Source of all values: a machine-learned model estimating the named method's output, not calculations or measurements. Some random noise has been added.

The ML-HSE value of the association energy for neutral pair from neutral constituents (energy cost of separating the pair) for Ca on Ge's site next to Cl on Ge's site in diamond-cubic Ge (Fd-3m) is 3.3 eV.
Estimated trapping energy (energy released when the neutral cluster binds one more neutral interstitial) for one manganese atom in an interstitial position added to a vacancy whose nearest neighbours include three Si in diamond-cubic Ge (Fd-3m) (ML-HSE): about 4.3 eV.
In the ML-HSE description of the Ni$_{\mathrm{Ge}}$-Au$_{\mathrm{Si}}$ associate in zincblende SiGe (modeled as an ordered alloy), the association energy (neutral pair from neutral constituents, isolated defects minus complex) is about 0.25 eV.
For an interstitial oxygen atom held at the B2V complex in Si, ML-HSE gives the trap binding energy (last interstitial only, all species neutral, positive if trapped) as 2.8 eV.
For the binding energy (neutral defects, positive means attraction) for the complex formed by a boron substitutional and an yttrium substitutional (BSi–YSi) in Si, the ML-HSE value is about 1.3 eV.
System: interstitial boron trapped by a single In4V defect in diamond-cubic Ge (Fd-3m); functional: ML-HSE; interstitial trapping energy (energy before capture minus energy after, neutral charge states throughout): 2.3 eV.
Going by ML-HSE, the binding energy E_b (isolated defects minus complex) for neutral pair from neutral constituents for interstitial S next to interstitial Sc in zinc-blende SiGe (F-43m, an ordered alloy) should be 1.5 eV.
Turning to Pt on Ge's site next to Ta on Ge's site in zinc-blende SiGe (F-43m, an ordered alloy), the ML-HSE binding energy (positive if they attract) (between neutral defects) amounts to 1.5 eV.
When the Li(Ge)–Fᵢ center in α-germanium is treated with ML-HSE, the binding energy (positive if they attract) (between neutral defects) is 1.7 eV.
As for an Ag interstitial defect paired with substitutional Co (Agᵢ–Co_Si) in diamond cubic Si, the binding energy of the complex for neutral pair from neutral constituents (> 0 is attractive) with ML-HSE comes out at about 2.1 eV.
